Machine-learning estimates for materials that may not exist (not calculations)

amorphous zinc indium hafnium tin oxide (Zn₀.₅₂In₀.₂₄Hf₀.₂Sn₀.₀₄O₁.₃₆)
functional: ML-DFT (r2SCAN)
remark: a learned potential made the glass
static relative permittivity: 15.8

diamond (111)–Rh₂Si interface
functional: ML-DFT (r2SCAN)
interface energy: 3.69 J m-2

Zn₂CoMn₃O₈ (zinc cobalt manganese oxide) [R3̄m]
functional: ML-hybrid DFT (HSE06)
estimated electronic band gap: 1.03 eV

Sn (100)–monolayer ZrS₂ interface
functional: ML-r2SCAN+rVV10
unrelaxed work of separation W_sep: 0.47 J m-2